A fitted model's guesses (not calculations)

Task: estimate the ML-r2SCAN+rVV10 result for hexagonal WC(11-20) on a hexagonal MoSe2(0001) substrate.
Answer: shortest interatomic distance across the interface 2.63 angstrom

Task: estimate the ML-r2SCAN+rVV10 result for monoclinic MoO2(10-1) on an orthorhombic BaZnF4(110) substrate.
Answer: shortest interatomic distance across the interface 1.95 angstrom

Task: estimate the ML-r2SCAN+rVV10 result for monoclinic AlGa3N4(010) [wurtzite (11-20)] on an orthorhombic SrCaSi(001) substrate.
Answer: shortest interatomic distance across the interface 2.32 angstrom

Q: What does ML-r2SCAN+rVV10 give for face-centered cubic Pt(110) on a tetragonal Cu2CdSnS4(001) substrate?
A: The shortest interatomic distance across the interface is 2.34 angstrom.

Task: estimate the ML-r2SCAN+rVV10 result for P-3m1 CaCd2P2(0001) on Fm-3m CaS(100), fit 2.
Answer: shortest interatomic distance across the interface 2.73 angstrom

Q: What does ML-r2SCAN+rVV10 give for Fm-3m SrSe(100) on Fd-3m Ge(110)?
A: The shortest interatomic distance across the interface is 2.63 angstrom.

Task: estimate the ML-r2SCAN+rVV10 result for hexagonal AcBr3(11-20) on a cubic KCl(100) substrate.
Answer: shortest interatomic distance across the interface 3.24 angstrom

Q: What does ML-r2SCAN+rVV10 give for rutile-type IrO2(101) on a hexagonal Na3P(0001) substrate?
A: The shortest interatomic distance across the interface is 2.12 angstrom.

Q: What does ML-r2SCAN+rVV10 give for chalcopyrite CuBS2(103) on a hexagonal GaN(10-10) substrate?
A: The shortest interatomic distance across the interface is 1.65 angstrom.

Q: What does ML-r2SCAN+rVV10 give for antifluorite K2S(110) on a trigonal La2O2S(0001) substrate?
A: The shortest interatomic distance across the interface is 2.68 angstrom.

Q: What does ML-r2SCAN+rVV10 give for β-Ta2N(10-10) on a face-centered cubic Al(111) substrate?
A: The shortest interatomic distance across the interface is 2.12 angstrom.

Task: estimate the ML-r2SCAN+rVV10 result for cubic SiC2N4(110) on a cubic Ca3SnO(110) substrate.
Answer: shortest interatomic distance across the interface 2.32 angstrom